Machine-learning estimates, not calculations

## tetragonal SrTiO3, Cd on the Sr site paired with a La_Sr substitution
ML-HSE06 results
binding energy (positive if they attract) (Cd_Sr(0) + La_Sr(+1) → Cd_Sr–La_Sr(+1)): -0.1 eV

## m-zirconium(IV) oxide, vanadium at an interstitial site adjacent to Se at the O position
ML-predicted HSE06 hybrid DFT results
binding energy (positive if they attract) (Se_O(+2) + vanadium_i(+3) → Se_O–vanadium_i(+5)): -0.56 eV

## 4H-SiC, Cl on Si's site next to P on Si's site
ML-HSE06 results
neutral binding energy: 1.55 eV

## HfZrO4 (Pc), C_O-Lu_Hf pair, an ordered alloy
ML-HSE06 results
binding energy for C_O(+4) + Lu_Hf(-1) → C_O–Lu_Hf(+3): 0.79 eV

## zinc-blende InP (F-43m), N on the P site beside Mn in place of one In atom
surrogate HSE06 results
neutral binding energy: 0.18 eV

## bixbyite Y2O3, W occupying one Y site next to an extra Cl atom between lattice sites
ML-HSE06 results
energy lowering upon pairing, W_Y(0) + Cl_i(-1) → W_Y–Cl_i(-1): 0.72 eV

## wurtzite GaN, Ag on Ga's site next to Cd on Ga's site
ML-predicted HSE06 results
E_B (neutral): 0.43 eV

## InGaZnO4 (P2/m), nearest-neighbor pair of a N interstitial and a Be_Ga substitution, an ordered alloy
ML-predicted HSE06 results
neutral-state association energy: 2.17 eV

## 2H-AlN, Mg on Al's site next to Sb on Al's site
ML-estimated HSE06 results
binding energy with pair and constituents neutral: 3.52 eV

## zinc-blende GaAs, In occupying one Ga site and the Zr-on-Ga substitution side by side
ML-HSE06 results
complex binding energy for total charge +1: 0 eV

## m-HfO2, niobium replacing a hafnium atom next to a tellurium atom occupying an oxygen site
ML-HSE06 results
fixed-charge binding energy (q = -1): 0.83 eV

## bulk hexagonal BN, 1NN complex of the Ga-on-B substitution with a single Mn interstitial
ML-predicted HSE06 results
energy released by the reaction Ga_B(-1) + Mn_i(0) → Ga_B–Mn_i(-1): 2.59 eV

## bixbyite In2O3, Fe on In's site next to interstitial O
surrogate HSE06 results
binding energy (positive if they attract) (Fe_In(0) + O_i(+1) → Fe_In–O_i(+1)): 0.59 eV

## β-Si3N4, Se_N-Si_N pair
surrogate HSE06 results
pair binding energy at total charge 0: 0.84 eV

## orthorhombic Si2N2O, complex of B in place of one Si atom and substitutional O on the N sublattice
ML-estimated HSE06 results
binding energy (positive if they attract) (B_Si(-1) + O_N(-1) → B_Si–O_N(-2)): -0.53 eV

## silicon, Ge on the Si sublattice adjacent to Pd on the Si sublattice
ML-estimated HSE06 results
binding energy in the neutral charge state: 0.1 eV

## rutile GeO2, iron interstitial next to an iron interstitial
estimated HSE06 results
energy released by the reaction Fe_i(+2) + Fe_i(+2) → Fe_i–Fe_i(+4): -0.68 eV

## molybdenite (MoS2) (P63/mmc), C_S substitution beside substitutional Al on the Mo sublattice
estimated HSE06 results
binding energy when E_F lies at mid-gap: 0.37 eV

## tetragonal rutile SnO2, Nb on Sn's site next to interstitial Mn
ML-estimated HSE06 results
binding energy (positive if they attract) (Nb_Sn(+1) + Mn_i(+1) → Nb_Sn–Mn_i(+2)): -0.07 eV

## zinc-blende SiGe, C_i-O_i complex, an ordered alloy
ML-predicted HSE06 results
binding energy with pair and constituents neutral: 1.13 eV

## α-Al2O3, N at an interstitial site paired with Ga substituting for Al at nearest-neighbour distance
ML-predicted HSE06 results
binding energy (positive if they attract) (Fermi level at the conduction band's bottom): -0.31 eV

## cubic BAs, Na at a B site next to Nb at a B site
ML-HSE06 results
binding energy of the pair in charge state 0: 1.43 eV

## α-quartz SiO2, nearest-neighbour configuration of K at an interstitial site and Zn substituting for Si
ML-estimated HSE06 results
neutral binding energy: 7.47 eV

## zircon (ZrSiO4), Al on Si's site next to Nb on Si's site
ML-estimated HSE06 results
binding energy for Al_Si(-1) + Nb_Si(-1) → Al_Si–Nb_Si(-2): -0.17 eV

## C (Fd-3m), complex of a Sn atom occupying a C site and an extra, interstitial Fe atom
estimated HSE06 results
binding energy with the Fermi level at the valence band's top: 0.79 eV

## diamond-cubic Ge (Fd-3m), complex of an Ag_Ge substitution and Cr replacing a Ge atom
ML-HSE06 results
pair binding energy at total charge -1: 0.63 eV

## hexagonal La2O3 (P-3m1), complex of one Al atom in place of a host La atom and an interstitial Cl atom at nearest-neighbour separation
surrogate HSE06 results
binding energy (attraction positive) for Al_La(0) + Cl_i(0) → Al_La–Cl_i(0): 0.65 eV

## zinc-blende ZnS, P at a S site beside Ag at a Zn site
ML-predicted HSE06 results
reaction energy gain for Ag_Zn(0) + P_S(0) → Ag_Zn–P_S(0): 0.96 eV

## fluorite CaF2, N on F's site next to interstitial K
estimated HSE06 results
binding energy (positive if they attract) (N_F(-1) + K_i(+1) → N_F–K_i(0)): 0.89 eV

## rhombohedral LaAlO3, Zr on La's site next to interstitial Cl
estimated HSE06 results
binding energy for E_F pinned at the conduction band's bottom: 0.65 eV

## wurtzite ZnO (P63mc), Ta substituting for Zn directly beside Cl substituting for O
estimated HSE06 results
complex binding energy with E_F at the conduction band's bottom: -0.73 eV

## Cu2O (Pn-3m), nearest-neighbour configuration of the Cl_O substitutional defect and the C_Cu substitutional defect
ML-estimated HSE06 results
reaction energy gain for C_Cu(0) + Cl_O(-1) → C_Cu–Cl_O(-1): 1.21 eV